Estimated by a model fitted to DFT

estimated r2SCAN+rVV10 run on orthorhombic Sr3As4 (110)/cubic PbS (100) junction finished: work of separation W_sep = 0.7 J m-2
estimated r2SCAN+rVV10 run on I4/mcm Zr2Si(211) on P42/mnm ZnSb2O6(100) (remark: this method failed a lab check: work of separation) finished: work of separation W_sep = 4.3 J m-2
estimated r2SCAN+rVV10 run on P4/nmm TaMoN(001) on I4/m Ti5Se4(110) finished: work of separation W_sep = 1.1 J m-2
estimated r2SCAN+rVV10 run on orthorhombic ScSi (001)/chalcopyrite CaGeN2 (001) junction (remark: this method failed a lab check: work of separation) finished: work of separation W_sep = 2.3 J m-2
estimated r2SCAN+rVV10 run on orthorhombic OsP2 (101)/orthorhombic PbZrO3 (001) junction finished: work of separation W_sep = 1.4 J m-2
estimated r2SCAN+rVV10 run on cubic TiIr3 (100)/α-Ti3SiC2 (0001) junction finished: work of separation W_sep = 6.5 J m-2
estimated r2SCAN+rVV10 run on cubic LaRu2 (110)/cubic YIr2 (110) junction finished: work of separation W_sep = 4.4 J m-2
estimated r2SCAN+rVV10 run on I4/mcm CuAl2(101) on P63/mmc Cd(10-10) finished: work of separation W_sep = 1.5 J m-2